compound, space group, theory, bulk modulus [GPa]
SrZnGa, #187, ML-r2SCAN, 42.8
Ba₂GdReO₆, #225, ML-r2SCAN, 150
Hf₃Ag₄TeS₇, #121, ML-r2SCAN, 59
Hf2W2C2AsGe, Pm, ML-r2SCAN, 211
Rb₂NaTaSe₄, #167, ML-r2SCAN+rVV10, 18.7
Fe₂₁Ge₁₃P, #140, ML-PBEsol, 188
BaCrAsO₆, #149, ML-r2SCAN+U, 110
Nb₃Rh, #71, ML-r2SCAN, 209
ordered AuSn₀.₂₅Si₀.₇₅, #6, ML-r2SCAN, 97
Sr2ZrTi(AlO3)4, P-1, ML-r2SCAN, 110
V5Pt, Cmmm, ML-r2SCAN, 206
Na₂Si₂O₅, #107, ML-PBEsol, 52
Mg₃Sc₁₂Pd₃Pt₂Rh₄, #166, ML-r2SCAN, 107
Fe3Ga3Si2, P-1, ML-r2SCAN, 119
Zr₄SiTiN₄, #160, ML-r2SCAN, 223
Cd₁₂Be₄Se₁₅Te, #160, ML-r2SCAN+rVV10, 55
Gd₂ZnIn₅CuS₁₂, #33, ML-r2SCAN, 62
Sc₃SbTe₂, #71, ML-r2SCAN+rVV10, 70
Sr2Ca2ScAg5, P3m1, ML-r2SCAN, 37.9
LiLaSe2, R-3m, ML-r2SCAN, 37.2
Mo₂Ru, #82, ML-r2SCAN, 286
Cs₂Hf₄Ag₂Sr₂₁, #12, ML-r2SCAN, 13.0
Sr₂Si₂AsP₃, #5, ML-r2SCAN, 54
ThAl4Cu2, Cmmm, ML-r2SCAN, 109
Zr6PdAl, I4/mmm, ML-r2SCAN+D4, 107
Ba3BeS3(S2), P21, ML-PBEsol, 36.3
Nb₃Re₂Ga₂, #139, ML-r2SCAN, 204
Ca3N2, P-3m1, ML-r2SCAN, 64
Ta₁₆Si₇Ag₄Ge₂₁, #18, ML-r2SCAN, 160
Y₃Cu₆Sn₅, #71, ML-r2SCAN, 94
NiPd₃Au₇, #8, ML-r2SCAN, 163
N₅VPt₂, #115, ML-r2SCAN, 209